ML-HSE gives Bi3LaO6 (No. 148) a formation energy of -1.7 eV atom⁻¹. ML-r2SCAN+rVV10 gives a (210) slab of seleninyl fluoride (No. 29) a surface energy per unit area of 0.2 J/m^2. ML-r²SCAN predicts that the NbN/Ge (111) metal-semiconductor junction has an areal energy density of the interface of 0.7 J/m^2. ML-r2SCAN on a learned potential's paths predicts that Ni migration by the interstitial mechanism in NiSiO3 (C2/c) (charge: 2, path: the easiest) has an E_mig of 1.3 eV. an ML model of a dielectric-dependent hybrid + SOC gives SrZr0.25Sn0.75O3/CaHfO3 on LaScO3(001) (remark: this method failed a lab check) a conduction band step from SrZr0.25Sn0.75O3 to CaHfO3 of 1.5 eV. ML-r2SCAN+rVV10 predicts that amorphous Si77Mg20Ba3 oxynitride with 66% N (remark: a learned potential made the glass) has a formation energy relative to the pure elements of -1.7 eV atom⁻¹. ML-r2SCAN with HSE06 band edges gives substitutional P on the Te site in zincospiroffite (Zn2Te3O8) (remark: further charges may be stable) a transition level ε(0/-) measured from the VBM of 1.8 eV. ML-r2SCAN+rVV10 gives a (11-20) slab of Ni2TiTa8Ba2 (No. 190) a surface energy per unit area of 1.4 J/m^2. ML-HSE gives a B vacancy defect in aluminum orthoborate (No. 119) (remark: further charges may be stable) a transition level ε(+/0) measured from the VBM of 1.5 eV. ML-r²SCAN predicts that InGe3N3 (No. 147) has a plasma frequency of 2.6 eV. ML-HSE06 + SOC gives the In0.3125Ga0.6875Sb/Al0.1875Ga0.8125Sb heterojunction grown on Al0.5625Ga0.4375Sb(001) (remark: this method failed a lab check) a conduction band step from In0.3125Ga0.6875Sb to Al0.1875Ga0.8125Sb of 0.2 eV. ML-r2SCAN+rVV10 gives BiCeNa2Se4 (No. 2) a conduction-band effective mass of 0.7 m0.